Output of a DFT surrogate for materials that may not exist:

Calculations on BaIr2In3 (Cmcm) with ML-DFT (r2SCAN) yield a bulk resistivity at room temperature of 47 μΩ cm.